formula; method; interface energy [J/m²]
Hf₅Si₃ in contact with N-terminated diamond(001); ML-r2SCAN; 2.06
NiSb in contact with GaSb(110); ML-r2SCAN; 0.72
TiNi in contact with CdSe(0001̄); ML-r2SCAN; -0.21
CrB in contact with AlGaN₂(0001); ML-r2SCAN; 2.78
La3In on GaAs(001); ML-r2SCAN; -2.50
NbN on ZnS(110); ML-r2SCAN; 0.42
ScPt₃ in contact with AlGaN₂(101̄0); ML-r2SCAN; 1.29
Nb₃Os in contact with H-terminated diamond(111); ML-r2SCAN; 1.70
WIr3 on O-terminated diamond(111); ML-r2SCAN; -0.96
CaGe₂ in contact with diamond(001); ML-r2SCAN; 3.82
Ni3Ge on InAs(110); ML-r2SCAN; 1.05
GdSi in contact with 6H-SiC(0001̄); ML-r2SCAN; 1.97
Ni₂Ga₃ in contact with AlP(110); ML-r2SCAN; 1.30
TiZn₃ in contact with Si(110), with Ca segregation; ML-r2SCAN; 0.37
Co₂Si in contact with diamond(001); ML-r2SCAN; 4.09
Bi in contact with BP(110); ML-r2SCAN; 1.61